{"formula": "Ir1 O6 Ru1 Sr1", "sg": "No. 149", "case": "300 K", "xc": "ML-r2SCAN", "lattice thermal conductivity κ_l in the absence of isotopic disorder [W/(m·K)]": 6}
{"formula": "Ag5 Ge2 Nb2 O25 Pt3 Ta3", "sg": "No. 156", "case": "300 K", "xc": "ML-r2SCAN", "lattice thermal conductivity κ_l in the absence of isotopic disorder [W/(m·K)]": 2.1}
{"formula": "Ba2 In2 O4 Se1", "sg": "No. 164", "xc": "ML-r2SCAN+rVV10", "isotopically pure average lattice thermal conductivity at 300 K (r2SCAN, BTE) [W/(m·K)]": 3.0}
{"formula": "Co1 F6 Rb3", "sg": "No. 225", "case": "300 K", "xc": "ML-r2SCAN+rVV10", "lattice thermal conductivity κ_l in the absence of isotopic disorder [W/(m·K)]": 1.2}
{"formula": "F1 O3 S1 Tb1", "sg": "No. 11", "xc": "ML-r2SCAN", "isotopically pure average lattice thermal conductivity at 300 K (r2SCAN, BTE) [W/(m·K)]": 2.5}
{"formula": "As2 Cr1 O8 Sn1", "sg": "No. 11", "case": "300 K", "xc": "ML-r2SCAN+U", "lattice thermal conductivity κ_l in the absence of isotopic disorder [W/(m·K)]": 5}
{"formula": "Rb1 Sb5 Se8", "sg": "No. 12", "case": "300 K", "xc": "ML-r2SCAN", "lattice thermal conductivity κ_l in the absence of isotopic disorder [W/(m·K)]": 0.5}
{"formula": "Co1 O3 Rh1", "sg": "No. 161", "case": "temperature: 300", "xc": "ML-r2SCAN", "isotopically pure average lattice thermal conductivity at 300 K (r2SCAN, BTE) [W/(m·K)]": 46}